{"formula": "orthorhombic TeS", "sg": "P2₁2₁2₁", "xc": "ML-r2SCAN+rVV10 and r2SCAN", "maximum longitudinal piezoelectric stress coefficient [C/m2]": 0.03}
{"formula": "orthorhombic Ba₈ZnHg₃Sb₈", "sg": "Cmc2₁", "xc": "ML-r2SCAN+rVV10 and r2SCAN", "maximum longitudinal piezoelectric stress coefficient [C/m2]": 0.40}
{"formula": "tetragonal BaGeS₂", "sg": "I-42d", "xc": "ML-r2SCAN+rVV10 and r2SCAN", "maximum longitudinal piezoelectric stress coefficient [C/m2]": 0.36}
{"formula": "orthorhombic Cu₂Ga₂O₅", "sg": "Pna2₁", "xc": "ML-r2SCAN and HSE06", "maximum longitudinal piezoelectric stress coefficient [C/m2]": 0.10}
{"formula": "tetragonal Hf₂RuPtAs₂", "sg": "I-42d", "xc": "ML-r2SCAN meta-GGA", "maximum longitudinal piezoelectric stress coefficient [C/m2]": 0.30}
{"formula": "orthorhombic Sr₂Si₂O₅(OH)₂·H₂O", "sg": "Fdd2", "xc": "ML-r2SCAN+rVV10 and r2SCAN", "maximum longitudinal piezoelectric stress coefficient [C/m2]": 0.22}
{"formula": "Ba2YAlS5", "sg": "Cmc21", "xc": "ML-r2SCAN meta-GGA", "maximum longitudinal piezoelectric stress coefficient [C/m2]": 0.11}
{"formula": "Ba2BeSe3", "sg": "Cmc21", "xc": "ML-r2SCAN+rVV10 and r2SCAN", "maximum longitudinal piezoelectric stress coefficient [C/m2]": 0.25}
{"formula": "hexagonal Ba₂(NO₃)(OH)₃", "sg": "P-62m", "xc": "ML-r2SCAN meta-GGA", "maximum longitudinal piezoelectric stress coefficient [C/m2]": 0.21}
{"formula": "tetragonal MoOBr₄", "sg": "I4", "xc": "ML-r2SCAN+rVV10 and r2SCAN", "maximum longitudinal piezoelectric stress coefficient [C/m2]": 1.47}
{"formula": "cubic ordered Hg₀.₁₂₅Mg₀.₈₇₅Te", "sg": "F-43m", "xc": "ML-r2SCAN+rVV10 and r2SCAN", "maximum longitudinal piezoelectric stress coefficient [C/m2]": 0.19}
{"formula": "orthorhombic Ca₂BiAsO₆", "sg": "Cmc2₁", "xc": "ML-r2SCAN meta-GGA", "maximum longitudinal piezoelectric stress coefficient [C/m2]": 0.22}
{"formula": "wurtzite-derived Zn₃WN₄", "xc": "ML-r2SCAN meta-GGA", "maximum longitudinal piezoelectric stress coefficient [C/m2]": 0.57}
{"formula": "HgCl", "sg": "F-43m", "xc": "ML-r2SCAN meta-GGA", "maximum longitudinal piezoelectric stress coefficient [C/m2]": 0.32}
{"formula": "Na3Cu(BN)4", "sg": "R3c", "xc": "ML-r2SCAN meta-GGA", "maximum longitudinal piezoelectric stress coefficient [C/m2]": 0.26}
{"formula": "rhombohedral Rb₅SnP₃", "sg": "R3m", "xc": "ML-r2SCAN meta-GGA", "maximum longitudinal piezoelectric stress coefficient [C/m2]": 0.17}